1. tetragonal Hf$_3$RbN$_4$ (I4/mmm): ML-DFT-PBEsol shear modulus 109 GPa
2. SrZnNiTe9Pb3 (I-4m2): ML-DFT (r2SCAN) shear modulus 15.7 GPa
3. tetragonal Y$_4$HfN$_5$ (I4/mmm): ML-DFT (r2SCAN) shear modulus 142 GPa
4. Ti8W (I4/mmm): ML-DFT (r2SCAN) shear modulus 33.7 GPa
5. CaNi2O2 (Pnma): ML-DFT (r2SCAN) shear modulus 47.2 GPa
6. ThIr2CdBi2 (P312): ML-r2SCAN+rVV10 shear modulus 32.9 GPa
7. trigonal InHfNbO$_6$ (P$\bar{3}$1c): ML-DFT (r2SCAN) shear modulus 79 GPa
8. tetragonal Sc$_2$MnPd$_9$ (P4/mmm): ML-DFT (r2SCAN) shear modulus 58 GPa
9. cubic CaY$_2$O$_4$ (Fd$\bar{3}$m): ML-DFT (r2SCAN) shear modulus 51 GPa
10. monoclinic BaLuMg$_2$Ni$_2$O$_7$ (P2$_1$): ML-r2SCAN+U shear modulus 71 GPa
11. Mg6MnCrN2 (P-1): ML-DFT (r2SCAN) shear modulus 49 GPa
12. triclinic Y(SO$_4$)$_2$ (P1): ML-r2SCAN+U shear modulus 18.1 GPa
13. trigonal Sc$_{13}$B$_6$Te$_2$H$_4$N$_{12}$ (P3m1): ML-DFT (r2SCAN) shear modulus 77 GPa
14. YPtGe2 (Cmcm): ML-DFT (r2SCAN) shear modulus 34.4 GPa
15. triclinic Rb$_6$Ca$_3$Zn$_2$CdF$_{18}$ (P$\bar{1}$): ML-DFT (r2SCAN) shear modulus 24.6 GPa
16. orthorhombic CuRh$_2$GeAs (Cmcm): ML-DFT (r2SCAN) shear modulus 50 GPa
17. tetragonal LuNi$_4$As$_2$ (P4$_2$/mnm): ML-DFT (r2SCAN) shear modulus 67 GPa
18. rhombohedral AgCuFeCrO$_4$ (R3m): ML-r2SCAN+U shear modulus 47.2 GPa
19. rhombohedral Sc$_4$Ir$_3$ (R$\bar{3}$m): ML-DFT (r2SCAN) shear modulus 56 GPa
20. orthorhombic La$_2$SiP$_2$S$_2$ (Imma): ML-DFT (r2SCAN) shear modulus 31.6 GPa
21. tetragonal SrCrAu$_3$ (P4/mmm): ML-r2SCAN+U shear modulus 25.1 GPa
22. tetragonal ZrAu$_7$ (I4/mmm): ML-DFT (r2SCAN) shear modulus 27.7 GPa
23. monoclinic CaGaTeO$_5$ (C2/c): ML-DFT (r2SCAN) shear modulus 43.1 GPa
24. triclinic Ca$_9$Mg$_3$Sb$_4$ (P$\bar{1}$): ML-DFT (LDA) shear modulus 19.6 GPa